Crystal; Space group; Case; Theory; Remark; Result
Sm₂O₂Te(103) with a NiSb₂(110) overlayer; -; -; ML-r²SCAN+rVV10; this method failed a lab check; work of separation 0.68 J/m²
Zr₄Ba₄Rb₃CsSb₄O₂₄; P-43m; -; ML-DFT-r2SCAN; -; bulk modulus 163 GPa
Ta₅B₆ on Si(111), with interfacial Be; -; -; ML-DFT-r2SCAN; -; interface energy 1.54 J/m²
a-Te₀.₃₃S₀.₂₅Ge₀.₂₃Sb₀.₁₉; -; -; ML-DFT-HSE06; a learned potential made the glass; estimated gap without tail states 1.61 eV
Ga₄RhSr; Pmma; -; ML-DFT-r2SCAN; -; estimated band gap 0.00 eV
Sn₄V₆Ta₁₅HfC₁₁; Pmmn; -; ML-DFT-r2SCAN; -; formation energy -0.57 eV/atom
Cu₁₄Fe₃BaO₁₂; Pban; -; ML-r²SCAN+U+rVV10; -; estimated band gap 1.18 eV
ZnCs₃I₅; Pnma; -; ML-r²SCAN+rVV10; -; mean electron effective mass 0.55 m_e
Dy2NiPtO6; P21/c; (001) surface, from the bulk band edges; ML-DFT-HSE06; 4f levels left out; ionization energy 5.13 eV
AgBr₃; P-1; -; ML-r²SCAN+rVV10; -; mean electron effective mass 0.55 m_e
PtSrSb; P-6m2; -; ML-DFT-r2SCAN; -; shear modulus 27.4 GPa
GaFe₃Ta₂As; R3m; V(As) defect; ML-DFT-HSE06; further charges may be stable; transition level above valence band (+1/0) 0.84 eV
a-Ga₀.₆₁Nb₀.₂₉W₀.₁O₁.₉₄; -; -; ML-DFT-r2SCAN; a learned potential made the glass; static dielectric constant 12.7
Bi₂GeO₅(100)/As₂Te₃(001) stack; -; -; ML-r²SCAN+rVV10 with HSE06 band edges; -; valence offset (film less substrate) -2.78 eV
interface of In₀.₅Ga₀.₅As₀.₂₅P₀.₇₅ with Al₀.₄₃₇₅Ga₀.₅₆₂₅As₀.₇₅Sb₀.₂₅, pseudomorphic on GaAs(001); -; -; ML-HSE06+SOC; this method failed a lab check; hole barrier from the first layer into the second -0.47 eV
Hf₃Y on top of SiO₂; -; -; ML-DFT-r2SCAN; "a learned potential made the glass; this method failed a lab check"; effective work function 3.34 eV
WBiBaKO₆; R3; -; ML-DFT-HSE06; -; estimated band gap 3.20 eV
Cd(0001) on B-ended VB2(0001) (aluminium diboride structure); -; -; ML-r²SCAN+rVV10; this method failed a lab check; work of separation 1.68 J/m²
BaRbB₃O₆; P6₃22; -; ML-DFT-r2SCAN; -; electronic permittivity 2.48
RbLuO₂(0001) with a tetragonal YSi₂(001) overlayer, lattice match 3; -; -; ML-r²SCAN+rVV10 with HSE06 band edges; this method failed a lab check; electron barrier 4.36 eV
SnCu₂SiO₆; Pmma; -; ML-r²SCAN+U; -; estimated band gap 2.14 eV
amorphous Si80Ti20 oxynitride with 9% N; -; -; ML-DFT-HSE06; a learned potential made the glass; estimated gap with tail states 3.75 eV
Bi₄Si₃O₁₂(110) with a LaSn₃(110) overlayer; -; -; ML-r²SCAN+rVV10; this method failed a lab check; work of separation 1.32 J/m²
OsB₂ on c-BN(001); -; -; ML-r²SCAN with HSE06 band edges; this method failed a lab check; electron barrier 2.95 eV